These calculated values have been blurred a little, so none is exact

Compound  Case  Theory  Binding energy (positive if they attract) (Al_Hf(-1) + Ba_Hf(-2) → Al_Hf–Ba_Hf(-3)) [eV]
m-hafnia  Al_Hf-Ba_Hf complex  approximate HSE06  0.33